A fitted model's guesses for known or invented materials (not calculations).

Crystal	Symmetry	Theory	Remark	Result
MnFeSi₂O₆(101) surface	C2/c, no. 15	ML-r²SCAN+U	-	ionization potential 5.44 eV
Si0.125Ge0.875/In0.1875Al0.1875Ga0.625As0.125Sb0.875 on In0.5Al0.5As(001)	-	ML-HSE06 + spin-orbit coupling	this method failed a lab check	hole barrier from the first layer into the second -0.10 eV
GeO₂(130) surface	I4/m, no. 87	ML-DFT-r2SCAN	-	ionization potential 7.94 eV
ZnTeO₃	Pnma, no. 62	ML-DFT-r2SCAN	-	electronic permittivity 4.80
Bi₀.₆₂Y₀.₃₈O₁.₅ glass	-	ML-r²SCAN+rVV10	a learned potential made the glass	Young's modulus 56 GPa
interface of β-AlGaO₃ with β-AlGa₀.₇₅In₀.₂₅O₃ (substrate: β-Al₀.₂₅Ga₁.₇₅O₃(001))	-	an ML model of a dielectric-dependent hybrid + spin-orbit coupling	this method failed a lab check	electron barrier from the first layer into the second -0.39 eV
V₆O(205̄) surface	C2/m, no. 12	ML-DFT-PBEsol	-	work function 4.13 eV
interface of InP with In₀.₄₃₇₅Al₀.₁₈₇₅Ga₀.₃₇₅As (substrate: InP(001))	-	ML-HSE06 + spin-orbit coupling	this method failed a lab check	hole barrier from the first layer into the second -0.36 eV